Estimates, from a fitted model

# ML-estimated Debye temperature [K]; ML-estimated thermal conductivity [W/(m K)]; ML-estimated shear modulus [GPa]
CaSc$_{12}$Os$_4$ = 280 3.77 37.0
CeMo$_2$Si$_2$O = 410 3.60 89
Eu$_{0.3}$Pr$_{0.7}$PdMg = 200 13.4 21.4
GaTl2Se2 = 130 0.57 12.1
InTe$_3$ = 150 2.14 11.9
Nb$_9$B$_4$AsC$_5$ = 600 20.0 167
Gd$_3$Ga$_7$ = 290 14.2 49.6
ZrGaNi$_2$B$_2$ = 500 21.0 100